ordered YAgSe0.5S1.5 (space group Cm); ML-r²SCAN; static εr 16.6
CuNbO3(CO2) (space group P4mm); ML-r2SCAN+rVV10; electron effective mass m* 1.63 m0
amorphous Si26Sb67La7; ML-r2SCAN+rVV10 (remark: a learned potential made the glass); elastic modulus 40.2 GPa
Cr3Si on a H-terminated diamond(111) substrate; ML-r2SCAN with HSE06 band edges (remark: this method failed a lab check); barrier height ΦBn 4.81 eV
Zr2Ni on a c-BN(110) substrate; ML-r2SCAN with HSE06 band edges (remark: this method failed a lab check); barrier height ΦBn 3.19 eV
amorphous Mo68B23Ta9; ML-r²SCAN (remark: a learned potential made the glass); ρ 10.01 g/cc
Fd-3m LiZn(111) on I41/a AgTcO4(001); ML-r2SCAN+rVV10 with HSE06 band edges (remark: this method failed a lab check); barrier height ΦBn 0.25 eV
Sc4Pt3Pd (space group Pm); ML-r²SCAN; bulk modulus 129 GPa
KTaO3/La0.5Bi0.5ScO3 on Ba0.5Pb0.5TiO3(001); an ML model of a dielectric-dependent hybrid + SOC (remark: this method failed a lab check); conduction-band offset (La0.5Bi0.5ScO3 minus KTaO3) 1.06 eV
CaGa2O4 (space group Fd-3m); ML-r²SCAN; static εr 12.4
CdZn6O7 (space group Fddd); ML-r2SCAN+rVV10; E_f -1.54 eV/atom
MgPtGa (space group F-43m), neutral Ga vacancy, Ga-rich; ML-r²SCAN; ΔEf 1.71 eV